compound  space group  system  method  result
ScHfLa2  Fm-3m  -  ML-DFT-r2SCAN  total magnetic moment per atom 0.000 Bohr magnetons per atom
CaY4Ru3O16  I41/a  temp. 300 K  ML-DFT-r2SCAN  upper cut-off frequency enclosing 90% of the integrated spectral thermal conductivity κ(ω) 236 cm⁻¹